Approximate values from a learned model for known or invented materials (not calculations):

BBaF5 (space group P21/m, monoclinic) by ML-DFT-r2SCAN => high-frequency dielectric constant 2.1
TiSe2–ML GaSe interface by ML-r2SCAN+rVV10 with HSE06 band edges (remark: this method failed a lab check) => barrier height ΦBn 2.0 eV
Ni10O40Se2Te3U5 (space group P21, monoclinic) by ML-DFT-r2SCAN => εs 13
non-crystalline Ni0.52H0.48 (ρ = 1.881 g/cm³) by ML-DFT-r2SCAN (remark: a learned potential made the glass) => static k value 13
LaY2Ga6Fe3O18 (space group Pmm2) by ML-DFT-r2SCAN => εs 24
Fm-3m SrF2(111) on P6322 BaAl2O4(0001) by ML-r2SCAN+rVV10 with HSE06 band edges => valence-band offset (film minus the substrate) -2.4 eV
interface of GaN with InGaN (In content 31.25%), strained to GaN (10−10) by ML-HSE06 + spin-orbit coupling (remark: this method failed a lab check) => conduction-band offset (second layer minus the first layer) -0.7 eV
CsO6Si2Sm (space group C2/c, monoclinic), O vacancy defect (VO) by ML-DD-RSH-CAM (remark: further charges may be stable; 4f levels left out) => acceptor ionization energy (0/-1) 8.0 eV
gadolinium copper oxide Gd2CuO4 (space group I4/mmm, tetragonal) by ML-r2SCAN+U => electron effective mass 0.8 m_0
Ba6Br2FN3 (space group P42/mnm, tetragonal), (1 0 1) facet, from the bulk band edges by ML-DFT-HSE06 => E_vac − E_VBM 2.4 eV
MgScCoNi8As8 (space group P3m1) by ML-r2SCAN+rVV10 => compression modulus 139 GPa
Ta2B on F-terminated diamond(001) by ML-DFT-r2SCAN => γ_int -1.0 J m⁻²
amorphous As41Te41Se18 by ML-r2SCAN+D3 (remark: a learned potential made the glass) => form. energy 0.1 eV atom⁻¹
B32 LiGa(110)/trigonal SrSb2O6(10-11) by ML-r2SCAN+rVV10 with HSE06 band edges (remark: this method failed a lab check) => barrier height ΦBn 0.4 eV
non-crystalline Ge0.24Sb0.72Se0.04 by ML-r2SCAN+D3 (remark: a learned potential made the glass) => estimated E_gap (excl. tail states) 1.0 eV
Mn3Se11 (space group P21) by ML-DFT-r2SCAN => E_form -0.4 eV atom⁻¹
amorphous Ni44Si43Hf13 oxide by ML-r2SCAN+rVV10 (remark: a learned potential made the glass) => Young's modulus 87 GPa
BaInO6SrTa (space group I-4, tetragonal) by ML-DFT-r2SCAN (remark: without LO-TO splitting) => top zone-centre optical mode 815 cm^-1
barium niobium sulfide Ba11Nb6S28 (space group P1, triclinic), Cl replacing S (ClS) by ML-DFT-HSE06 (remark: further charges may be stable) => (+1/0) defect level above the top of the valence band 1.2 eV
Ag2HgO12ThTi4 (space group Immm, orthorhombic) by ML-DFT-r2SCAN => estimated band gap 1.5 eV
non-crystalline Ge0.68Te0.23Mg0.09O1.91 by ML-r2SCAN+rVV10 (remark: a learned potential made the glass) => Young's modulus 53 GPa
non-crystalline Nb0.44Ge0.33W0.23O2.45 by ML-r2SCAN+rVV10 (remark: a learned potential made the glass) => mass density ρm 4.2 g/cm³
Pb(100)–ML α-In2Se3 (octahedral In down) interface by ML-r2SCAN+rVV10 => work of separation without relaxation 0.5 J m⁻²
Im-3m W(110) on I41md NbP(001) by ML-r2SCAN+rVV10 (remark: this method failed a lab check) => work of separation 5.2 J m⁻²
calcium tantalum vanadium oxide Ca2TaVO6 (space group P21/m, monoclinic) by ML-DFT-HSE06 => estimated band gap 2.6 eV
interface of InAlAs (In content 31.25%) with InAlAs (In content 25%), strained to InP (001) by ML-HSE06 + spin-orbit coupling (remark: this method failed a lab check) => valence-band offset (first layer minus the second layer) 0.0 eV
scandium tantalum boride ScTaB3 (space group Cmcm, orthorhombic) by ML-DFT-r2SCAN => G-modulus 225 GPa
rhodium boride Rh6B (space group C2/c, monoclinic), (1 3 -3) facet by ML-DFT-PBEsol => vacuum work function 5.2 eV
non-crystalline Al0.52Ba0.29Mg0.19O1.26 by ML-r2SCAN+rVV10 (remark: a learned potential made the glass) => energy of formation from the elements -3.2 eV atom⁻¹
Ba13Rh2 intermetallic (space group P-1, triclinic) by ML-DFT-r2SCAN => plasma frequency ωp 1.2 eV
BaSr3Ti4O12 (space group Im-3m), (001) surface, from the bulk band edges by ML-DFT-r2SCAN => E_vac − E_VBM 4.9 eV
CoSi2(110)–ML MoSe2 interface by ML-r2SCAN+rVV10 => work of separation without relaxation 0.7 J m⁻²